Machine-learning estimates, not calculations

1. wurtzite BeO [P6₃mc], interstitial tungsten diffusion, q = +6: ML-predicted DFT (r2SCAN) migration barrier 3.69 eV
2. TiO2 [P42/mnm], F migration by the interstitial mechanism, rutile, charge -1: ML-DFT (r2SCAN) migration barrier 0.5 eV
3. cubic In₂O₃, complex formed by the copper interstitial and calcium on the indium site: estimated hybrid DFT (HSE06) (remark: shallow levels aren't counted) transition level above valence band (+2/+1) 0.63 eV
4. CuAu-I ordered InGaAs2 [P-4m2], Ta on In's site next to a vacancy of In, an ordered alloy: ML-estimated hybrid DFT (HSE06) binding energy (positive if they attract) (Ta_In(+1) + v_In(-2) → Ta_In–v_In(-1)) 1.17 eV
5. alpha-quartz SiO₂, complex formed by a silicon vacancy defect and beryllium on the silicon site: ML-hybrid DFT (HSE06) binding energy (positive if they attract) (Be_Si(-2) + v_Si(0) → Be_Si–v_Si(-2)) 1.24 eV
6. m-HfO₂, complex formed by the nitrogen interstitial and calcium on the hafnium site: ML-hybrid DFT (HSE06) binding energy (positive if they attract) (between neutral defects) 3.77 eV
7. GaP, complex formed by cadmium on the gallium site and beryllium on the gallium site: estimated hybrid DFT (HSE06) binding energy (positive if they attract) (between neutral defects) -0.29 eV
8. Si, complex formed by the iron interstitial and a monovacancy: ML-hybrid DFT (HSE06) (remark: shallow levels aren't counted) transition level above valence band (0/-1) 0.81 eV
9. InP, complex formed by an indium vacancy defect and lutetium on the indium site: surrogate hybrid DFT (HSE06) binding energy (positive if they attract) (Lu_In(0) + v_In(0) → Lu_In–v_In(0)) 0.2 eV
10. tetragonal SrTiO3 [I4/mcm], Fe on Ti's site next to interstitial Li: ML-predicted hybrid DFT (HSE06) binding energy (positive if they attract) (Fermi level at the host's own trapped hole's level) 0.09 eV
11. hexagonal La₂O₃ [P3̄m1], interstitial rhenium diffusion, q = -1: ML-estimated hybrid DFT (HSE06) migration barrier 1.42 eV
12. GaN, complex formed by tantalum on the gallium site and beryllium on the gallium site: ML-hybrid DFT (HSE06) binding energy (positive if they attract) (Fermi level at the valence band's top) 0.68 eV
13. InGaZnO₄ [P2/m], complex formed by tin on the indium site and silicon on the indium site, an ordered alloy: ML-predicted hybrid DFT (HSE06) binding energy (positive if they attract) (Si_In(+1) + Sn_In(+1) → Si_In–Sn_In(+2)) -0.28 eV
14. theta-Al2O3 [C2/m], Si on Al's site next to interstitial Co: ML-predicted hybrid DFT (HSE06) (remark: shallow levels aren't counted) transition level above valence band (+1/0) 5.16 eV
15. AlN, complex formed by zirconium on the aluminum site and molybdenum on the aluminum site: ML-hybrid DFT (HSE06) (remark: shallow levels aren't counted) transition level above valence band (+1/0) 3.86 eV
16. cubic BAs, complex formed by the lithium interstitial and an arsenic-on-boron antisite defect: surrogate hybrid DFT (HSE06) (remark: shallow levels aren't counted) transition level above valence band (+3/+2) 0.2 eV
17. zinc-blende SiGe [F4̄3m], complex formed by cobalt on the germanium site and aluminum on the silicon site, an ordered alloy: ML-hybrid DFT (HSE06) binding energy (positive if they attract) (Al_Si(-1) + Co_Ge(0) → Al_Si–Co_Ge(-1)) 0.25 eV
18. Cu₂O [Pn3̄m], complex formed by a copper vacancy defect and arsenic on the oxygen site: ML-predicted hybrid DFT (HSE06) (remark: shallow levels aren't counted) transition level above valence band (0/-1) 1.26 eV
19. BN [F4̄3m], complex formed by a nitrogen vacancy defect and tantalum on the boron site: ML-hybrid DFT (HSE06) (remark: shallow levels aren't counted) transition level above valence band (0/-1) 4.68 eV
20. 2H-WSe2 [P63/mmc], N on Se's site next to P on Se's site: ML-estimated hybrid DFT (HSE06) binding energy (positive if they attract) (N_Se(0) + P_Se(0) + h⁺ → N_Se–P_Se(+1)) 0.44 eV
21. cubic Y₂O₃, complex formed by the cobalt interstitial and nitrogen on the oxygen site: surrogate hybrid DFT (HSE06) binding energy (positive if they attract) (N_O(+4) + Co_i(+2) → N_O–Co_i(+6)) -1.92 eV
22. 4H-SiC [P6₃mc], interstitial tungsten diffusion, q = +2: estimated DFT (r2SCAN) migration barrier 2.68 eV
23. monoclinic ZrO₂ [P2₁/c], interstitial arsenic diffusion, q = +3: surrogate DFT (r2SCAN) migration barrier 3.02 eV
24. α-SnO [P4/nmm], complex formed by the manganese interstitial and lithium on the tin site: ML-predicted hybrid DFT (HSE06) (remark: shallow levels aren't counted) transition level above valence band (+2/+1) 0.55 eV
25. fluorite-type CaF₂ [Fm3̄m], vacancy-mediated lutetium diffusion on the calcium sublattice, q = -1: surrogate DFT (r2SCAN) migration barrier 2.91 eV
26. HfZrO4 [Pc], Re on Zr's site next to Sr on Zr's site, an ordered alloy: estimated hybrid DFT (HSE06) binding energy (positive if they attract) (Re_Zr(-1) + Sr_Zr(-2) → Re_Zr–Sr_Zr(-3)) -0.1 eV
27. MgO [Fm-3m], In on Mg's site next to S on O's site: surrogate hybrid DFT (HSE06) binding energy (positive if they attract) (In_Mg(+1) + S_O(0) → In_Mg–S_O(+1)) 0.1 eV
28. zircon-type ZrSiO₄ [I4₁/amd], interstitial tantalum diffusion, q = +2: ML-estimated hybrid DFT (HSE06) migration barrier 0.55 eV
29. orthorhombic Si₂N₂O [Cmc2₁], interstitial cobalt diffusion, q = +2: ML-estimated DFT (r2SCAN) migration barrier 0.43 eV
30. zircon-type HfSiO₄, complex formed by the fluorine interstitial and rhenium on the hafnium site: estimated hybrid DFT (HSE06) (remark: shallow levels aren't counted) transition level below conduction band (+2/+1) 5.08 eV
31. β-Ga₂O₃, complex formed by the vanadium interstitial and carbon on the oxygen site: surrogate hybrid DFT (HSE06) binding energy (positive if they attract) (Fermi level at the conduction band's bottom) 1.66 eV
32. GaAs, complex formed by calcium on the gallium site and carbon on the arsenic site: ML-predicted hybrid DFT (HSE06) binding energy (positive if they attract) (between neutral defects) -0.04 eV